orthorhombic ZnMgS2O8 (space group #62) was studied in ML-r2SCAN+rVV10 (remark: without LO-TO splitting), where its highest phonon wavenumber at q = 0 (without LO–TO splitting) equals 1270 cm-1.
Within ML-r2SCAN, HoMoO4I (space group C2/m) (remark: without LO-TO splitting) is found to have a highest phonon wavenumber at q = 0 (without LO–TO splitting) of 944 cm-1.